Estimates, from a fitted model

# ML-estimated static dielectric constant; ML-estimated enthalpy of formation [eV atom⁻¹]; ML-estimated band gap [eV]; ML-estimated thermal conductivity k [W m⁻¹ K⁻¹]; ML-estimated high-frequency dielectric constant
Na3Zn6SbSe3S6: 10.2 -0.94 2.37 1.0 5.1
CsMgVO4 (Cmcm): 7.5 -2.67 3.63 1.9 3.01
NbBSeF6: 6.0 -2.71 3.14 1.9 2.61
MnV1.4P0.6O6: 11.1 -2.40 1.96 2.4 4.26
Mg1.94In0.06Si: 21.8 -0.21 0.82 4.8 14.2
CsYbO2: 15.9 -2.93 4.24 2.5 3.66
PbSn0.8Ti0.2O3: 131 -1.79 3.46 1.8 5.5
Ca2FeWO6: 21.1 -2.65 1.37 2.4 4.82